Neural-network predictions for real and hypothetical materials (not simulated directly):

We ran ML-r²SCAN on Ba4Sr2AlGa3As8 (P2/c) (absolute temperature 300 K) and found that its median group velocity of heat-carrying phonons is 1.91 km/s.

When Cd3S2Se (Cc) (at 300 K) is calculated with ML-r2SCAN+rVV10, the median group velocity of heat-carrying phonons is 1.86 km/s.

When PtGeSe3 (C2/m) (absolute temperature 300 K) is calculated with ML-r2SCAN+rVV10, the median group velocity of heat-carrying phonons is 1.89 km/s.

When ScNbO4 (scandium orthoniobate) (C2/m) (absolute temperature 300 K) is calculated with ML-r²SCAN, the median group velocity of heat-carrying phonons is 3.49 km/s.

When Mg2UN2ClF (Pmc21) (at 300 K) is calculated with ML-r²SCAN, the median group velocity of heat-carrying phonons is 2.53 km/s.

We ran ML-r²SCAN on the copper zinc indium selenide CuZn2InSe4 (I-42m) (absolute temperature 300 K) and found that its median group velocity of heat-carrying phonons is 2.17 km/s.

When the lithium calcium copper sulfide Li3CaCuS3 (R3m) (absolute temperature 300 K) is calculated with ML-r²SCAN, the median group velocity of heat-carrying phonons is 3.19 km/s.

We ran ML-r²SCAN on Zn5Se4Te (P3m1) (at 300 K) and found that its median group velocity of heat-carrying phonons is 1.96 km/s.

We ran ML-r²SCAN on the europium titanium sulfide EuTiS3 (P1) (absolute temperature 300 K) and found that its median group velocity of heat-carrying phonons is 2.25 km/s.

We ran ML-r2SCAN+rVV10 on Rb8Hf3Zr3Te8O8 (P63/mcm) (absolute temperature 300 K) and found that its median group velocity of heat-carrying phonons is 1.82 km/s.

We ran ML-r2SCAN+rVV10 on GeSnGa4Se8 (P-4) (absolute temperature 300 K) and found that its median group velocity of heat-carrying phonons is 1.54 km/s.

We ran ML-r²SCAN on the calcium cadmium selenide CaCdSe2 (P2/m) (absolute temperature 300 K) and found that its median group velocity of heat-carrying phonons is 1.82 km/s.

When Cu4CoGe2S7 (C2) (absolute temperature 300 K) is calculated with ML-r²SCAN, the median group velocity of heat-carrying phonons is 2.81 km/s.

We ran ML-r²SCAN on the nickel gallium aluminum oxide NiGaAlO4 (P4122) (absolute temperature 300 K) and found that its median group velocity of heat-carrying phonons is 4.54 km/s.

We ran ML-r2SCAN+rVV10 on the cesium lutetium selenide CsLuSe2 (P63/mmc) (absolute temperature 300 K) and found that its median group velocity of heat-carrying phonons is 1.62 km/s.

We ran ML-r²SCAN on Ca4SeTe3 (P2/c) (absolute temperature 300 K) and found that its median group velocity of heat-carrying phonons is 2.13 km/s.

We ran ML-r²SCAN on YHfSn2BiS6 (Imma) (at 300 K) and found that its median group velocity of heat-carrying phonons is 1.72 km/s.

We ran ML-r²SCAN on Sr12Ho2InB9O30 (Cmce) (absolute temperature 300 K) and found that its median group velocity of heat-carrying phonons is 2.58 km/s.

When the cesium ruthenium chloride Cs3Ru2Cl9 (P63/mmc) (absolute temperature 300 K) is calculated with ML-r2SCAN+rVV10, the median group velocity of heat-carrying phonons is 1.55 km/s.

When the gallium bismuth oxide GaBiO3 (R32) (absolute temperature 300 K) is calculated with ML-r²SCAN, the median group velocity of heat-carrying phonons is 2.30 km/s.

We ran ML-r2SCAN+U on AsCr3(BO3)4 (R32) (absolute temperature 300 K) and found that its median group velocity of heat-carrying phonons is 3.89 km/s.

We ran ML-r2SCAN+U+rVV10 on GeO(SO4) (P4/n) (absolute temperature 300 K) and found that its median group velocity of heat-carrying phonons is 3.48 km/s.

We ran ML-r²SCAN on SrCa3Se4 (R-3m) (at 300 K) and found that its median group velocity of heat-carrying phonons is 2.23 km/s.

When the strontium actinium neodymium oxide Sr5Ac6Nd4O20 (Fd-3m) (absolute temperature 300 K) is calculated with ML-r²SCAN, the median group velocity of heat-carrying phonons is 2.24 km/s.